Approximate values from a learned model for materials that may not exist

When a neutral Mn vacancy in MnVSe4 (C2/m) (Mn-rich) is calculated with ML-r²SCAN+rVV10, the formation energy E_f is 3.56 eV.
We ran ML-r²SCAN with HSE06 band edges on a TaIr/AlSb(110) stack (remark: this method failed a lab check) and found that its Schottky barrier height for electrons is 0.89 eV.
When a neutral vacant O site (VO) in CuZr4O6 (C2/m) (O-rich) is calculated with ML-DFT-r2SCAN, the formation energy E_f is 5.65 eV.
We ran ML-DFT-r2SCAN on (Hf0.53Ge0.35Si0.12)O2 glass (remark: a learned potential made the glass) and found that its DC dielectric constant is 11.9.
When the 1L GaSe/NiSi2(110) interface is calculated with ML-r²SCAN+rVV10 with HSE06 band edges (remark: this method failed a lab check), the Schottky barrier height for electrons is 1.31 eV.
We ran ML-r²SCAN with HSE06's shift on amorphous Si88Zr12 oxynitride with 83% N (remark: a learned potential made the glass; this method failed a lab check) and found that its predicted Tauc gap energy ET is 3.58 eV.
When Sr4ZrTi4VN10 (P21/m) is calculated with ML-DFT-r2SCAN, the formation energy per atom is -1.56 eV/atom.
When AlAs0.0625P0.9375/GaAs0.625Sb0.375 on GaP(001) is calculated with ML-HSE06 with spin–orbit coupling (remark: this method failed a lab check), the valence band offset (AlAs0.0625P0.9375 relative to GaAs0.625Sb0.375) is -1.82 eV.